Provenance: each value below was estimated by a machine-learned model emulating the named method, and none was calculated or measured. Some random noise has been added.

The predicted pair binding energy for a complex of Ru on the Si sublattice and substitutional Y on the Si site at nearest-neighbour separation in SiGe, ordered as zinc blende (the real alloy is random) (remark: all defects neutral), using estimated HSE06, is 0.94 eV.
Here the binding energy (separated minus paired, all defects neutral) for a substitutional Se atom with Cl on a host lattice site as its nearest neighbour in germanium is given by estimated HSE06 as 1.5 eV.
Within the estimated HSE06 approximation, the neutral binding energy (referenced to the two isolated neutral defects, positive if pairing is favoured) for a vacancy left by a missing Si atom and the S-on-Ge substitution side by side in SiGe, ordered as zinc blende (the real alloy is random) takes the value about 2.8 eV.
Estimated HSE06 predicts the total cluster binding energy for a single Mg3BeV defect in Si (Fd-3m) (remark: all defects neutral) to be 6.1 eV.
We report the estimated HSE06 neutral complex binding energy for one Sc atom in an interstitial position next to Mn at a site normally held by Ge in SiGe, ordered as zinc blende (the real alloy is random) as 2.5 eV.
For a defect pair in silicon with Hf on a host lattice site next to the Cr_i defect, the defect binding energy (pair and separate parts all uncharged, positive means bound) expected from estimated HSE06 is about 1.0 eV.
In this work, the neutral binding energy (referenced to the two isolated neutral defects, positive if pairing is favoured) for the 1NN complex of the Nb-on-Ge substitution with Be at a site normally held by Ge in germanium at the estimated HSE06 level is 0.9 eV.
Property: binding energy of the added interstitial; system: a monovacancy with three P substituted in its first shell in germanium after capturing the Mn interstitial (remark: all defects neutral); estimated HSE06 value: about 3.9 eV.
The estimated HSE06 value of the binding energy of the added interstitial for the Cr_i defect held at the dopant-decorated vacancy SV in Ge (Fd-3m) (remark: all defects neutral) is 3.2 eV.
The complex binding energy (sum of the two neutral formation energies minus that of the neutral pair) obtained with estimated HSE06 for the 1NN complex of a substitutional Mn atom with substitutional Nb in silicon is about 2.7 eV.
Within the estimated HSE06 approximation, the neutral binding energy (referenced to the two isolated neutral defects, positive if pairing is favoured) for a single Si vacancy with a single Y atom replacing Si as its nearest neighbour in SiGe (F-43m) takes the value 3.19 eV.
